Machine-learning estimates, not calculations

surrogate r2SCAN+rVV10 run on film of orthorhombic SiS2(010) on tetragonal WO3(001) finished: work of separation = 0.25 J m⁻²
surrogate r2SCAN+rVV10 run on film of tetragonal ZnSnP2(110) on cubic ZnSe(110) finished: work of separation = 1.44 J m⁻²
surrogate r2SCAN+rVV10 run on film of D0a Cu3Al(001) on tetragonal TlAlF4(001) (remark: this method failed a lab check: work of separation) finished: work of separation = 0.36 J m⁻²
surrogate r2SCAN+rVV10 run on Immm Na2PtO2(010) on Fm-3m SrPo(100) finished: work of separation = 0.75 J m⁻²
surrogate r2SCAN+rVV10 run on film of Pb(111) on N-ended ε-TaN-structured TaN(11−21) (remark: this method has passed no lab check, and failed one on pairs that react) finished: work of separation = 1.27 J m⁻²
surrogate r2SCAN+rVV10 run on film of trigonal MgBr2(0001) on β-BaO2H2(001) finished: work of separation = 0.27 J m⁻²
surrogate r2SCAN+rVV10 run on film of B2 SmRh(110) on rhombohedral MoB2(10-14) finished: work of separation = 3.08 J m⁻²
surrogate r2SCAN+rVV10 run on film of rutile-type IrO2(101) on face-centered cubic Pd(100) finished: work of separation = 2.57 J m⁻²